Rough figures, taken from calculations and perturbed at random.

Checked the approximate r2SCAN+rVV10 with HSE06 band edges valence band offset ΔEv (positive if lower in Te) for ZrSiO₄ (100) on Te (101̄0) and got -3.21 eV.
In approximate r2SCAN+rVV10 with HSE06 band edges, the valence band offset ΔEv (positive if lower in WO₃) associated with Cu₂CdSnS₄ (001) on WO₃ (001) is about 1.80 eV.
With the approximate r2SCAN+rVV10 with HSE06 band edges functional, the valence band offset ΔEv (positive if lower in Xe) for P-4m2 AlInP2(100) [zincblende (110)] on Fm-3m Xe(100) works out to about 2.5 eV.
Next is P (010) on CuInSe₂ (101), where approximate r2SCAN+rVV10 with HSE06 band edges puts the valence band offset ΔEv (positive if lower in CuInSe₂) at about 1.0 eV.
Using approximate r2SCAN+rVV10 with HSE06 band edges, we find that the valence band offset ΔEv (positive if lower in Ge) for SrZn₂As₂ (0001) on Ge (111) is about -0.24 eV.
The approximate r2SCAN+rVV10 with HSE06 band edges functional places the valence band offset ΔEv (positive if lower in PbZrO₃) for tetragonal BaTiO₃ (100) on PbZrO₃ (001) at about -0.28 eV.
For SnTe (100) on MgH₂ (100), the approximate r2SCAN+rVV10 with HSE06 band edges valence band offset ΔEv (positive if lower in MgH₂) is 2.51 eV.
For the valence band offset ΔEv (positive if lower in In₆S₇) for Ga₂AsP (100) [zincblende (110)] on In₆S₇ (100), the approximate r2SCAN+rVV10 with HSE06 band edges value is -0.5 eV.
For the valence band offset ΔEv (positive if lower in BaBr₂) of Fd-3m Gd2Ti2O7(100) on Pnma BaBr2(100) (remark: 4f levels left out), approximate r2SCAN+rVV10 with HSE06 band edges yields 0.3 eV.
Next is NdBO₃ (100) on CaCO₃ (101̄4) (remark: 4f levels left out), where approximate r2SCAN+rVV10 with HSE06 band edges puts the valence band offset ΔEv (positive if lower in CaCO₃) at 0.19 eV.
For a system consisting of hexagonal ZnS (0001)A [4H polytype] on SrAgP (0001), the approximate r2SCAN+rVV10 with HSE06 band edges valence band offset ΔEv (positive if lower in SrAgP) is -1.7 eV.
Checked the approximate r2SCAN+rVV10 with HSE06 band edges valence band offset ΔEv (positive if lower in K₂PdCl₄) for ScAlN₂ (010) [wurtzite (10-10)] on K₂PdCl₄ (111) and got about 1.68 eV.
